ML-BEEF-vdW, on RPBE's structures gives the (130) Cu$_5$MgPd$_6$ surface [Cmmm, No. 65] a BEEF-vdW hydrogen adsorption energy E$_{ads}$ of -0.37 eV. an ML model of the study of adsorption in HSE06+D4 (starting from r2SCAN's structures) predicts that the (010) AlAs$_3$Ir$_2$K$_2$Sc$_2$ surface [C2, No. 5] has a HSE06-D4 adsorption energy of CH$_3$ of 0.65 eV. an ML model of the study of adsorption in HSE06 (starting from r2SCAN's structures) gives the (21-30) surface of ZrRhIn [P-62m] a H adsorption energy (HSE06) of -0.77 eV. an ML model of the study of adsorption in HSE06+D4 (starting from r2SCAN's structures) gives the (11$\bar{2}$0) Chevrel phase Mo$_6$Se$_8$Tb surface a HSE06-D4 adsorption energy of OH of -0.46 eV. ML-RPBE predicts that the (010) CrO$_4$Ta surface [Cmmm, No. 65] has a RPBE-calculated oxygen adsorption energy ΔE_O* of 1.72 eV. an ML model of the study of adsorption in HSE06+D4 (starting from r2SCAN's structures) gives the (121) Cu$_8$Pd$_9$Pt$_8$Sb$_6$ surface [Imm2, No. 44] a F* adsorption energy ΔE$_{ads}$ (hybrid DFT, HSE06+D4) of -0.07 eV. an ML model of the study of adsorption in HSE06 (starting from r2SCAN's structures) gives the (0001) Cr$_3$N$_2$Zr$_2$ surface [P$\bar{6}$m2, No. 187] a ΔE$_{ads}$(CO) at the HSE06 level of -2.77 eV. ML-DFT (r2SCAN) gives the (110) CrRh$_2$Te$_3$ surface [Cmcm, No. 63] a F adsorption energy (r2SCAN) of -0.25 eV. ML-RPBE predicts that the (110) surface of Ti4SnSb [I4mm] has an E$_{ads}$ of OH (RPBE) of -2.00 eV. ML-RPBE predicts that the (110) Ge$_2$O$_7$Sn$_2$ surface [C2/m, No. 12] has a RPBE-calculated hydrogen adsorption energy ΔE_H* of 0.27 eV. ML-RPBE predicts that the (312) Cl$_6$CuKMg surface [C2/c, No. 15] has a RPBE-calculated hydrogen adsorption energy ΔE_H* of -0.68 eV. ML-RPBE gives the (0001) Mg$_2$Si$_2$Te$_3$ surface [R$\bar{3}$m, No. 166] an E$_{ads}$ of CH$_3$ (RPBE) of 1.15 eV. ML-DFT (r2SCAN) gives the (001) AlCeGa$_{26}$NbO$_5$Si$_8$ surface [I4mm, No. 107] an energy of adsorption of NH$_2$ (r²SCAN meta-GGA) of -0.46 eV. an ML model of the study of adsorption in HSE06 (starting from r2SCAN+rVV10's structures) predicts that the (100) Ba$_5$PPd surface [P2$_1$/m, No. 11] has a H adsorption energy (HSE06) of -0.72 eV. ML-RPBE predicts that the (110) AgBaBi$_3$ surface [Pmn2$_1$, No. 31] has a RPBE-calculated hydrogen adsorption energy ΔE_H* of 0.34 eV. ML-RPBE predicts that the (001) FeHfSi$_{12}$Ti$_2$ surface [P4/mmm, No. 123] has a RPBE-calculated nitrogen adsorption energy ΔE_N* of -0.43 eV. ML-DFT (r2SCAN) predicts that the (10-11) surface of Ti2PtC [R-3m] has an O adsorption energy (r2SCAN) of -2.29 eV. ML-RPBE gives the (113) CuNiS$_2$ surface [P$\bar{1}$, No. 2] an E$_{ads}$ of OH (RPBE) of 0.77 eV. ML-DFT (r2SCAN) gives the (10$\bar{1}$1) BiCa$_2$O$_6$Ti surface [R$\bar{3}$, No. 148] a H adsorption energy (r2SCAN) of -1.33 eV. ML-RPBE gives the (010) surface of SrPd2Cu [Cmcm] a RPBE-calculated nitrogen adsorption energy ΔE_N* of 1.18 eV. ML-RPBE gives the (0001) surface of Ce3Cu7B2 [R-3m] a RPBE-calculated carbon adsorption energy ΔE_C* of 2.26 eV. ML-DFT (r2SCAN) gives the (110) Al$_3$Sb surface [I$\bar{4}$3d, No. 220] a H adsorption energy (r2SCAN) of -0.15 eV. ML-RPBE gives the (10$\bar{1}$0) LaPd$_2$Zn$_3$ surface [P6/mmm, No. 191] an E$_{ads}$ of H$_2$O (RPBE) of -0.50 eV. ML-DFT (r2SCAN) gives the (114) surface of La2AgN [Cmcm] a H adsorption energy (r2SCAN) of -0.85 eV. ML-RPBE predicts that the (114) Ga$_2$Mn$_5$Sn surface [I4/mmm, No. 139] has a RPBE-calculated nitrogen adsorption energy ΔE_N* of -0.66 eV. ML-RPBE predicts that the (10-12) surface of CoNi3Ge2 [P-3m1] has a RPBE-calculated hydrogen adsorption energy ΔE_H* of -0.42 eV. ML-DFT (r2SCAN) predicts that the (010) surface of Y2Mg7OsCr8Sn9 [Imm2] has a S adsorption energy (r2SCAN) of -2.51 eV. ML-RPBE predicts that the (10$\bar{1}$0) Hf$_3$N$_2$Ni surface [P6$_3$/mmc, No. 194] has a RPBE-calculated chlorine adsorption energy ΔE_Cl* of -2.45 eV. ML-RPBE gives the (010) Ce$_3$GeTe$_2$ surface [Fddd, No. 70] a RPBE-calculated hydrogen adsorption energy ΔE_H* of -0.12 eV. an ML model of the study of adsorption in HSE06 (starting from r2SCAN's structures) gives the (10$\bar{1}$0) FeInO$_5$Zn$_2$ surface [P6$_3$/mmc, No. 194] a ΔE$_{ads}$(H$_2$O) at the HSE06 level of -0.90 eV. ML-BEEF-vdW, on RPBE's structures gives the (11$\bar{2}$0) HfO$_3$ThTi$_2$ surface [R$\bar{3}$m, No. 166] a BEEF-vdW hydrogen adsorption energy E$_{ads}$ of -0.89 eV. ML-RPBE predicts that the (10$\bar{1}$0) Mo$_9$Po$_{11}$ surface [P6$_3$/m, No. 176] has a RPBE-calculated oxygen adsorption energy ΔE_O* of 0.56 eV.